# Output of a DFT surrogate for possibly hypothetical materials

Within ML-r2SCAN, CeZn$_{12}$FeNi$_{6}$ in P1 is found to have a v$_{F}$,rms of 2.54 ×10⁵ m/s.
Within ML-r2SCAN, Na3InNp3S8 in R-3m is found to have a v$_{F}$,rms of 1.90 ×10⁵ m/s.
LaPt$_{3}$Al$_{2}$ in P6/mmm was studied in ML-r2SCAN, where its v$_{F}$,rms equals 7.87 ×10⁵ m/s.
ScZr$_{2}$Mn$_{9}$ in R$\bar{3}$m was studied in ML-r2SCAN, where its v$_{F}$,rms equals 1.25 ×10⁵ m/s.
Ca2Sb3In4Si2 in Cmmm was studied in ML-r2SCAN, where its v$_{F}$,rms equals 7.40 ×10⁵ m/s.
Within ML-r2SCAN, Ti$_{2}$FeMn$_{2}$AsAl$_{2}$ in P$\bar{4}$m2 is found to have a v$_{F}$,rms of 2.73 ×10⁵ m/s.
Within ML-r2SCAN, Sc$_{2}$Au$_{2}$Zn in P4/mbm is found to have a v$_{F}$,rms of 4.50 ×10⁵ m/s.
ZrIrGeAl in I$\bar{4}$m2 was studied in ML-r2SCAN, where its v$_{F}$,rms equals 5.18 ×10⁵ m/s.
Mg$_{2}$Ni$_{5}$In in Pbam was studied in ML-r2SCAN, where its v$_{F}$,rms equals 2.99 ×10⁵ m/s.
Within ML-r2SCAN, Hf$_{4}$B$_{2}$Se in R$\bar{3}$m is found to have a v$_{F}$,rms of 3.80 ×10⁵ m/s.
Mg$_{2}$Al$_{3}$Zn$_{9}$Ga$_{4}$ in Pmmm was studied in ML-r2SCAN, where its v$_{F}$,rms equals 10.5 ×10⁵ m/s.
CrCo2Pt9 in P4/mmm was studied in ML-r2SCAN, where its v$_{F}$,rms equals 3.43 ×10⁵ m/s.
Within ML-r2SCAN, La$_{18}$P$_{6}$Ir$_{2}$Rh in P$\bar{6}$2m is found to have a v$_{F}$,rms of 1.87 ×10⁵ m/s.
Within ML-r2SCAN, LaPdZn$_{2}$Al in Imm2 is found to have a v$_{F}$,rms of 5.34 ×10⁵ m/s.
Within ML-r2SCAN, Ag$_{3}$Zn$_{2}$Ga$_{4}$ in P3m1 is found to have a v$_{F}$,rms of 11.2 ×10⁵ m/s.
Within ML-r2SCAN+rVV10, PtTe$_{5}$ in Cmmm is found to have a v$_{F}$,rms of 9.0 ×10⁵ m/s.